Values estimated by a neural network for possibly hypothetical materials

BaRhSn (P21/c)
functional: ML-r2SCAN
modulus of rigidity: 16.6 GPa

Ga3Sr on a ZrO2 substrate
functional: ML-r2SCAN
remark: a learned potential made the glass
rigid work of separation: 1.82 J m⁻²

Ba0.5Sr0.5TiO3/LaAl0.75Lu0.25O3 on SrTiO3(001)
functional: an ML model of a dielectric-dependent hybrid + SOC
remark: this method failed a lab check
hole barrier from Ba0.5Sr0.5TiO3 into LaAl0.75Lu0.25O3: 0.04 eV

cubic HfRhPdSn(111) (F-43m)
functional: ML-r2SCAN
E_surf: 1.45 J m⁻²

Co3Mg on a ZrO2 substrate
functional: ML-r2SCAN
remark: a learned potential made the glass
rigid work of separation: 2.16 J m⁻²

monolayer MoSi2N4/ZrN(100) interface
functional: ML-r2SCAN+rVV10 with HSE06 band edges
remark: this method failed a lab check
electron barrier height: -0.14 eV

BaHf0.25Ti0.75O3/KTaO3 on Ba0.5Sr0.5TiO3(001)
functional: an ML model of a dielectric-dependent hybrid + SOC
remark: this method failed a lab check
electron barrier from BaHf0.25Ti0.75O3 into KTaO3: 0.17 eV

amorphous germanium-arsenic-tellurium-sulfur (9 at.% Ge, 48 at.% As, 15 at.% Te and 28 at.% S)
functional: ML-HSE06
remark: a learned potential made the glass
estimated electronic gap not counting tail states: 1.86 eV